crystal	symmetry	system	functional	remark	result
amorphous W58Zn26Li16 oxide	-	-	ML-r2SCAN+rVV10	a learned potential made the glass	mass density 5.6 g/cm^3
La2Pd3Si2	C2/m	-	ML-DFT (r2SCAN)	-	shear elastic modulus 33 GPa
amorphous Sb20As25Se36Te19	-	-	an ML model of a learned potential	-	mass density 5.0 g/cm^3
TaRh3 contact on AlP (110)	-	-	ML-r2SCAN with HSE06 band edges	this method failed a lab check	n-type Schottky barrier 0.8 eV
Ag2InGaTe3Se	P1	temperature: 300	ML-DFT (r2SCAN)	-	isotope-pure κph at room temperature, averaged over directions (BTE, r2SCAN) 1.1 W/m-K
Li3AgICl3O16	R3m	-	ML-DFT (r2SCAN)	-	total (electronic + ionic) dielectric constant 8
a-HfO2 with a crystalline NiC overlayer	-	-	ML-DFT (r2SCAN)	a learned potential made the glass; this method failed a lab check	EWF 4.4 eV
Ag	Im-3m	dilute Ga solute	ML-DFT (r2SCAN)	-	ΔH_sol (elemental solute reference) 0.0 eV
PbZrO3/Pb0.5Sr0.5ZrO3 heterostructure on a (001) Ba0.5Sr0.5Zr0.25Sn0.75O3 substrate	-	-	an ML model of a dielectric-dependent hybrid + spin-orbit coupling	this method failed a lab check	ΔEc (Sr0.5Pb0.5ZrO3 relative to PbZrO3) 0.9 eV
ilmenite-type ZnMnO3	-	-	ML-DFT (r2SCAN)	-	ΔEf -1.8 eV atom⁻¹
HfMoB2	Amm2	-	ML-DFT (r2SCAN)	-	predicted E_gap 0.0 eV
amorphous Al43La24Sc21Si12 oxide	-	-	ML-DFT (r2SCAN)	a learned potential made the glass	predicted energy gap including band tails 4.2 eV